Machine-learning estimates (not simulated directly)

ML-HSE06 with spin–orbit coupling run on In0.4375Ga0.5625As/Al0.5Ga0.5As0.3125Sb0.6875 interface, pseudomorphic on GaAs(001) (remark: this method failed a lab check) finished: CBO (Al0.5Ga0.5As0.3125Sb0.6875 relative to In0.4375Ga0.5625As) = 0.53 eV
ML-HSE06 with spin–orbit coupling run on GaAs/InAs0.8125P0.1875 interface, pseudomorphic on InP(001) (remark: this method failed a lab check) finished: CBO (InAs0.8125P0.1875 relative to GaAs) = -0.29 eV